Surrogate-model predictions (not simulated directly)

With ML-r2SCAN+rVV10, we obtain for monoclinic Na3BP2 in C2/c, No. 15 a valence band DOS mass of 2.20 m_0.

Calculations on orthorhombic Cu3SiO4 in Cmme, No. 67 with ML-r²SCAN yield a valence band DOS mass of 7.3 m_0.

Calculations on orthorhombic Sr2Cu2CoAlO7 in Ima2, No. 46 with ML-r2SCAN+U yield a valence band DOS mass of 4.1 m_0.

Calculations on triclinic Li6CoH4PdF9 in P-1, No. 2 with ML-r²SCAN yield a valence band DOS mass of 17.9 m_0.

Calculations on trigonal Na2UAg2SeO8 in P-31c, No. 163 with ML-r²SCAN yield a valence band DOS mass of 8.9 m_0.

With ML-r2SCAN+rVV10, we obtain for triclinic C18H36N8O8Se2 in P-1, No. 2 a valence band DOS mass of 9.8 m_0.

With ML-r²SCAN, we obtain for NaSb3S3 in P63/m a valence band DOS mass of 1.68 m_0.

With ML-r²SCAN, we obtain for orthorhombic TlMgV3O9 in Pbcm, No. 57 a valence band DOS mass of 8.3 m_0.